These calculated values have been blurred a little, so none is exact.

Using approximate r2SCAN with HSE06 band edges, we find that the hole barrier height for a Co2Si/InGaAs2(001) stack (remark: this method failed a lab check: a barrier's change between two contacts on one III–V crystal; this method failed a lab check: a barrier's change between two nitrides or other such compounds on Si or Ge) is 0.39 eV.
For the Eb (neutral defects, > 0 is attractive) of a Na_Zn-Vac_O pair in zincite (zinc(II) oxide) (remark: a level of Na_Zn may be missing), approximate HSE06 yields about 2.1 eV.
Within the approximate HSE06 approximation, the Eb (neutral defects, > 0 is attractive) for a S_N-Vac_Al pair in w-aluminum nitride (remark: S_N–v_Al can rearrange into a lower defect; v_Al can rearrange into a lower defect) takes the value about 5.96 eV.
For hafnium in silver at 800 K, we find the approximate r²SCAN ΔG_seg at grain boundaries to be about 0.11 eV.
For a system consisting of Cr diffusing interstitially in α-quartz germania (doubly positive, unpaired electrons: 4), the approximate HSE06 migration barrier along [0 0 1] is 0.62 eV.
Entry for F-43m AlAs(110) on Pnma LaGaO3(100): approximate r2SCAN+rVV10 with HSE06 band edges valence-band edge of AlAs above that of LaGaO3 = 3.5 eV.
The entry for cadmium incorporated on aluminum, gallium or indium sites at the interface between In0.5Al0.5P and the In0.5Ga0.5P(001) substrate (0.78×10¹⁴ per cm²) records the approximate r²SCAN interface segregation energy with respect to a bulk-like site in In0.5Ga0.5P as 0.00 eV.
The valence-band edge of In0.4375Al0.0625Ga0.5As above that of InP obtained with approximate HSE06 + SOC for In0.4375Al0.0625Ga0.5As/InP on InP(001) is 0.6 eV.
The approximate HSE06 result for the metastable E_CBM - E(2−/−) of a Sn_Hf-F_i pair in monoclinic hafnia (remark: Sn_Hf–F_i can rearrange into a lower defect) is 0.5 eV.
Approximate r²SCAN | S in Cu at 800 K | lowest site segregation energy ΔE_seg | -1.3 eV
The predicted upper bound on the 3D migration barrier for the S–vacancy pair moving on the N sublattice in orthorhombic disilicon dinitride oxide (doubly positive) (remark: At the highest saddle the closed shell isn't the lowest electronic state), using approximate r²SCAN, is about 7.53 eV.
If approximate r²SCAN is used for cadmium sitting on gallium or indium sites where the In0.25Ga0.75N layer meets the underlying GaN(0001) (2.85×10¹⁴ per cm²) (remark: a nearly equal site gives another shift), the resulting interface segregation energy with respect to a bulk-like site in In0.25Ga0.75N is about 0.0 eV.
Within the approximate PBE0 approximation, the Eb ((F_O–P_Si) (q = 0) formed from F_O (q = -1) + P_Si (q = +1), > 0 is attractive) for a F_O-P_Si pair in hafnon (hafnium orthosilicate) (remark: the host may rearrange around F_O(-1)) takes the value about 2.37 eV.
Density functional theory with approximate r²SCAN puts the upper bound on the 3D migration barrier for B diffusing interstitially in ordered zinc-blende In0.5Ga0.5As (singly positive) at 1.47 eV.
Within the approximate HSE06 approximation, the migration energy for two-dimensional diffusion in the (0 0 1) plane for H diffusing interstitially in hexagonal lanthana (singly positive) takes the value about 0.2 eV.
Note on a Σ9(221) grain boundary in Ir with H in hole 1 and H in hole 3: E_seg per defect with approximate r²SCAN is -0.8 eV.
Evaluating the E(0/+) - E_VBM for a S_O center in α-quartz silicon dioxide (No. 154) with approximate PBE0 gives 2.0 eV.
